Approximate values from a learned model for possibly hypothetical materials:

Q: What does ML-r2SCAN meta-GGA give for the (11-20) face of intermetallic BaIr5 in P6/mmm?
A: The vacuum work function is 3.72 eV.

Task: estimate the ML-r2SCAN meta-GGA result for the aluminum boride Al3B2 in P-3m1.
Answer: bulk modulus 126 GPa

Task: estimate the ML-r²SCAN+rVV10 result for the (010) face of ZnK2Po2 in Ibam.
Answer: surface formation energy 0.21 J/m2

Task: estimate the ML-r2SCAN meta-GGA result for the (110) face of yttrium niobium rhenium oxide YNbReO6 in Pna2_1.
Answer: E_vac − E_VBM 4.39 eV

Q: What does ML-r2SCAN meta-GGA give for Ga and Co on each other's sites in intermetallic CoZn2Ga in Pmmn (charge: 0)?
A: The energy required to interchange two atoms on nearby lattice sites is 0.94 eV.

Q: What does ML-HSE06 with spin–orbit coupling give for the interface of In0.375Ga0.625As0.8125Sb0.1875 with InAs0.25P0.75 (substrate: InP(001)) (remark: this method failed a lab check)?
A: The valence band offset Ev(In0.375Ga0.625As0.8125Sb0.1875) − Ev(InAs0.25P0.75) is 0.49 eV.

Task: estimate the ML-r2SCAN meta-GGA result for intermetallic VRh2Pt6 in P-31m.
Answer: bulk modulus 265 GPa

Q: What does ML-r²SCAN+rVV10 give for MgIn2Se4 (2L) (remark: this method failed a lab check)?
A: The work of adhesion is 0.256 J/m2.

Q: What does ML-r²SCAN+rVV10 give for the CaAgAs (0001)/triclinic HfZrO4 (101) [baddeleyite (-101)] interface (remark: this method failed a lab check)?
A: The interfacial work of separation is 1.19 J/m2.

Task: estimate the ML-r2SCAN meta-GGA result for Y3ReB7 in Cmcm.
Answer: bulk resistivity at room temperature 118 μΩ cm

Q: What does ML-r2SCAN meta-GGA give for TiZnTeO6 in P312?
A: The electronic contribution to the dielectric constant from r2SCAN is 4.63.

Q: What does ML-r2SCAN meta-GGA give for ordered Ba0.25Sr0.25Ca0.5F2 in I4/mmm?
A: The mh* is 4.3 m_0.

Q: What does ML-r²SCAN+rVV10 give for neutral V_Be in beryllium magnesium selenide BeMgSe2 in I-42d (Be-rich)?
A: The ΔEf is 4.23 eV.

Q: What does ML-r²SCAN+rVV10 give for the interface between Au (111) and Hf-terminated orthorhombic perovskite-type SrHfO3 (101) (remark: this method failed a lab check)?
A: The interfacial work of separation is 1.02 J/m2.

Q: What does ML-r²SCAN+rVV10 give for the strontium palladium arsenide Sr2Pd2As in C2/m?
A: The shear modulus of elasticity is 23.7 GPa.

Task: estimate the ML-r2SCAN meta-GGA result for the (116) face of intermetallic BaRh2Cu4 in I4/mmm.
Answer: vacuum work function 3.29 eV

Q: What does ML-BEEF-vdW, on RPBE's structures give for the (20-1) surface of Ti2Pt3Zn in C2/m?
A: The E_ads(O) from BEEF-vdW is -1.41 eV.

Task: estimate the ML-r²SCAN+rVV10 with HSE06 band edges result for TiN(001) on K-ended KMgF3(001) (cubic perovskite structure).
Answer: electron Schottky barrier 3.04 eV

Task: estimate the ML-r²SCAN+D4 result for the (151) face of gallium zirconium nitride GaZr3N5 in Cmcm.
Answer: E_vac − E_VBM 4.63 eV

Q: What does ML-r2SCAN meta-GGA give for the (311) face of sodium rhenium oxide NaRe2O6 in Fm-3m?
A: The vacuum work function is 4.78 eV.

Task: estimate the ML-HSE06 with spin–orbit coupling result for the interface of Al0.6875Ga0.3125As with Al0.75Ga0.25As0.875P0.125 (substrate: GaAs(110)) (remark: this method failed a lab check).
Answer: conduction band offset Ec(Al0.75Ga0.25As0.875P0.125) − Ec(Al0.6875Ga0.3125As) -0.07 eV

Task: estimate the ML-optB86b-vdW result for the (0001) surface of Ga7Ge9F8 in R3m.
Answer: surface formation energy 0.12 J/m2

Q: What does ML-r²SCAN+rVV10 with HSE06 band edges give for monolayer MoSe2 on Nb(110) (remark: this method failed a lab check)?
A: The electron Schottky barrier is 0.76 eV.

Task: estimate the ML-r²SCAN+rVV10 with HSE06 band edges result for the interface between Ag (111) and Li-terminated γ-LiAlO2-type LiAlO2 (101).
Answer: electron Schottky barrier 3.13 eV

Task: estimate the ML-r2SCAN meta-GGA result for the lead tantalum oxide PbTa2O6 in Amm2.
Answer: formation energy -2.76 eV per atom

Task: estimate the ML-r2SCAN meta-GGA result for the (0001) surface of Ir2CH in P3m1.
Answer: surface formation energy 1.37 J/m2

Q: What does ML-r²SCAN+rVV10 give for monolayer Bi2Te3 on VSe2?
A: The Wad (unrelaxed) is 0.27 J/m2.

Q: What does ML-r2SCAN meta-GGA give for intermetallic Co4Sn5 in Pmmm?
A: The bulk modulus is 102 GPa.

Q: What does ML-r²SCAN+rVV10 with HSE06 band edges give for R-3m RbLuO2(0001) on Cmcm InVO4(001)?
A: The valence band offset Ev(RbLuO2) − Ev(InVO4) is 2.84 eV.

Q: What does ML-r2SCAN meta-GGA give for Ni4Sb3Sc2 in C2/m?
A: The intraband plasma frequency is 2.99 eV.

Q: What does ML-r²SCAN+rVV10 give for SnBiCl in C2/m?
A: The electron effective mass m* is 0.191 m_0.

Task: estimate the ML-r²SCAN+rVV10 result for K2Y3AgS6 in P-421m.
Answer: electron effective mass m* 0.67 m_0